Estimates for ideal, clean interfaces

Crystal, Method, Remark, Result
Cu (001) coating on Li2O (111), ML-predicted r²SCAN+rVV10, this method failed a lab check: a work of adhesion's change between two substrates, work of interfacial separation per unit area 0.7 J m⁻²
Pm-3m FeNi3(110) on Cmcm CsCuO(110), ML-predicted r²SCAN+rVV10, this method failed a lab check: work of separation, interface separation energy 0.5 J m⁻²
GeAsSe (001) with a ZrSi (010) overlayer, ML-predicted r²SCAN+rVV10, this method failed a lab check: work of separation, interface separation energy 0.8 J m⁻²
hexagonal MoTe2 (0001) with a MoB2 (10-11) overlayer, ML-predicted r²SCAN+rVV10, this method failed a lab check: work of separation, interface separation energy 1.4 J m⁻²
TaMoN (001) with a Ca (111) overlayer, ML-predicted r²SCAN+rVV10, -, interface separation energy 1.4 J m⁻²
Sr2Ta2O7 (010) with a GdScO3 (100) overlayer, ML-predicted r²SCAN+rVV10, -, interface separation energy 1.4 J m⁻²
SiSe2 (010) with a LuMg (100) overlayer, ML-predicted r²SCAN+rVV10, this method failed a lab check: work of separation, interface separation energy 2.8 J m⁻²
Fd-3m TiW(100) [bcc (100)] on R-3m RbLuO2(0001), ML-predicted r²SCAN+rVV10, this method failed a lab check: work of separation, interface separation energy 0.4 J m⁻²
Fddd RuAl2(101) on I4/mmm Ba4As2O(001), ML-predicted r²SCAN+rVV10, -, interface separation energy 1 J m⁻²
AuZn (100) with a Zr2Ni (101) overlayer, ML-predicted r²SCAN+rVV10, -, interface separation energy 3.6 J m⁻²
CaZn2As2 (0001) with a ZrSi (001) overlayer, ML-predicted r²SCAN+rVV10, this method failed a lab check: work of separation, interface separation energy 1.7 J m⁻²
Zr3Ge (100) with a VTc (110) overlayer, ML-predicted r²SCAN+rVV10, -, interface separation energy 3.9 J m⁻²
BaSiF6 (11-20) with a Mg (0001) overlayer, ML-predicted r²SCAN+rVV10, this method failed a lab check: work of separation, interface separation energy 0.3 J m⁻²
Tl (0001) coating on NiGe (011), ML-predicted r²SCAN+rVV10, "this method has passed no lab check, and failed one on pairs that react", work of interfacial separation per unit area 1.4 J m⁻²
CaZrO3 (010) with a LaMg (110) overlayer, ML-predicted r²SCAN+rVV10, this method failed a lab check: work of separation, interface separation energy 1.4 J m⁻²
Zr2InN (0001) with a β-Co (100) overlayer, ML-predicted r²SCAN+rVV10, -, interface separation energy 4.7 J m⁻²
CoSi2 (110) with a LaRh2 (100) overlayer, ML-predicted r²SCAN+rVV10, -, interface separation energy 3.8 J m⁻²
Fe3C (010) with a W5Si3 (110) overlayer, ML-predicted r²SCAN+rVV10, -, interface separation energy 5 J m⁻²
PtGe (001) with an AuSn (0001) overlayer, ML-predicted r²SCAN+rVV10, -, interface separation energy 1.8 J m⁻²
Nb3Sn (111) with an Ag (111) overlayer, ML-predicted r²SCAN+rVV10, -, interface separation energy 2.4 J m⁻²
Ti (0001) coating on CeO2 (111), ML-predicted r²SCAN+rVV10, this method failed a lab check: a work of adhesion's change between two substrates, work of interfacial separation per unit area 3.9 J m⁻²
K3OI (110) with a TiAl3 (112) overlayer, ML-predicted r²SCAN+rVV10, this method failed a lab check: work of separation, interface separation energy 0.3 J m⁻²
BaMg2Bi2 (0001) with a Ti5Al2C3 (0001) overlayer, ML-predicted r²SCAN+rVV10, this method failed a lab check: work of separation, interface separation energy 2.1 J m⁻²
AlInAs2 (112) [zincblende (110)] with a cubic CdS (110) overlayer, ML-predicted r²SCAN+rVV10, -, interface separation energy 1.4 J m⁻²